Estimated by a model fitted to DFT

Formula  Functional  Remark  Result
Im-3m Ir3Ge7(110) on P63mc CdSe(11-20)  ML-estimated r2SCAN+rVV10  this method failed a lab check: work of separation  separation work 0.9 J m-2
hcp erbium(0001)/tetragonal zinc cyanamide (110) junction  ML-estimated r2SCAN+rVV10  this method failed a lab check: work of separation  separation work 2 J m-2
cubic gallium antimonide (100)/stannite-type Cu$_2$CdSnTe$_4$(001) junction  ML-estimated r2SCAN+rVV10  -  separation work 1.2 J m-2
cubic Mo$_3$Ge(100)/tetragonal Ti$_5$Se$_4$(110) junction  ML-estimated r2SCAN+rVV10  -  separation work 2 J m-2
cubic SiC$_2$N$_4$(100)/cubic rubidium sulfide (111) junction  ML-estimated r2SCAN+rVV10  -  separation work 0.6 J m-2
Pm-3m LiTl(100) on Im-3m W(100)  ML-estimated r2SCAN+rVV10  -  separation work 2.6 J m-2
TiAl(101) on Ca-ended CaSnO3(010) (orthorhombic perovskite structure)  ML-estimated r2SCAN+rVV10  this method failed a lab check: a work of adhesion's change between two substrates  ideal work of separation (W$_{sep}$) 1.5 J m-2
tetragonal MnPd(001)/monoclinic hafnium tritelluride (001) junction  ML-estimated r2SCAN+rVV10  -  separation work 2 J m-2
orthorhombic dinickel silicide (101)/titanium disilicide (111) [Fddd] junction  ML-estimated r2SCAN+rVV10  -  separation work 3.5 J m-2
R32 Ni3Se2(10-11) on P4/mmm CuAu(001)  ML-estimated r2SCAN+rVV10  -  separation work 2.2 J m-2
I4/m Hf5Te4(110) on I-42d AgAlTe2(110)  ML-estimated r2SCAN+rVV10  this method failed a lab check: work of separation  separation work 0.6 J m-2
Fm-3m CaF2(110) on Pa-3 RuS2(100)  ML-estimated r2SCAN+rVV10  -  separation work 0.5 J m-2
cubic gallium arsenide (110)/orthorhombic LiC(011) junction  ML-estimated r2SCAN+rVV10  -  separation work 0.4 J m-2
Ba(110) on V2O5(001) (shcherbinaite structure)  ML-estimated r2SCAN+rVV10  this method failed a lab check: a work of adhesion's change between two substrates  ideal work of separation (W$_{sep}$) 2.8 J m-2
I4/mmm Sr2ZnN2(001) on I4/mmm Rb2HgO2(101)  ML-estimated r2SCAN+rVV10  -  separation work 0.6 J m-2
cubic gallium arsenide (110)/fluorite-type radium fluoride (111) junction  ML-estimated r2SCAN+rVV10  -  separation work 0.7 J m-2
cubic calcium(100)/tetragonal lithium hydroxide (001) junction  ML-estimated r2SCAN+rVV10  this method failed a lab check: work of separation  separation work 0.6 J m-2
zinc(0001) in contact with rutile-structured magnesium fluoride (110)  ML-estimated r2SCAN+rVV10  this method failed a lab check: a work of adhesion's change between two substrates  ideal work of separation (W$_{sep}$) 0.3 J m-2
monoclinic Pt$_5$Se$_4$(001)/tetragonal Ir$_3$Si(101) junction  ML-estimated r2SCAN+rVV10  -  separation work 2.1 J m-2
potassium(110) in contact with B-terminated rhombohedral MoB2-structured molybdenum diboride (0001)  ML-estimated r2SCAN+rVV10  this method has passed no lab check, and failed one on pairs that react  ideal work of separation (W$_{sep}$) 1.7 J m-2
cubic YZn(100)/hexagonal nickel antimonide (10$\bar{1}$1) junction  ML-estimated r2SCAN+rVV10  -  separation work 3.2 J m-2
calcium(001) in contact with anti-anatase-structured dimolybdenum nitride (100)  ML-estimated r2SCAN+rVV10  this method has passed no lab check, and failed one on pairs that react  ideal work of separation (W$_{sep}$) 1.9 J m-2
MgCu2-type HfMo$_2$(100)/hexagonal Nb$_4$AlC$_3$(0001) junction  ML-estimated r2SCAN+rVV10  -  separation work 4.5 J m-2
B35 CoSn(10$\bar{1}$0)/hexagonal gallium nitride (10$\bar{1}$0) junction  ML-estimated r2SCAN+rVV10  this method failed a lab check: work of separation  separation work 1.9 J m-2
tetragonal Zr$_3$Te(110)/cubic LaMg(110) junction  ML-estimated r2SCAN+rVV10  -  separation work 2.4 J m-2
orthorhombic platinum silicide (011)/α-Tl(10$\bar{1}$0) junction  ML-estimated r2SCAN+rVV10  -  separation work 1.5 J m-2
Pnma Pt3Ge2(100) on P63/mmc V2AlC(0001)  ML-estimated r2SCAN+rVV10  -  separation work 4.4 J m-2
pyrite-type palladium diarsenide (100)/tetragonal CuAu(001) junction  ML-estimated r2SCAN+rVV10  -  separation work 2.5 J m-2
monoclinic molybdenum dioxide (10$\bar{1}$)/orthorhombic potassium sulfate (001) junction  ML-estimated r2SCAN+rVV10  this method failed a lab check: work of separation  separation work 0.3 J m-2
tetragonal Rb$_2$HgO$_2$(001)/rhombohedral sodium bismuthate (0001) junction  ML-estimated r2SCAN+rVV10  -  separation work 0.6 J m-2
I4/mmm MoSi2(110) on Im-3m Ta(100)  ML-estimated r2SCAN+rVV10  -  separation work 4.4 J m-2
orthorhombic germanium monosulfide (100)/orthorhombic aluminum tantalate (001) junction  ML-estimated r2SCAN+rVV10  -  separation work 0.4 J m-2